Neural-network predictions for known or invented materials:

compound & space group & functional & remark & result \\
\hline
hexagonal Ho$_2$OSeF$_2$ & No. 176 & ML-r2SCAN meta-GGA & 4f levels left out & predicted least direct gap 3.37 eV \\
cubic RbCaCrH$_6$ & No. 216 & ML-r²SCAN shifted to the HSE06 gap & - & refractive index at long wavelengths 1.79 \\